Ba8Hf2In2Si3Ge (C2/c) by ML-DFT (r2SCAN) => estimated bandgap 0.0 eV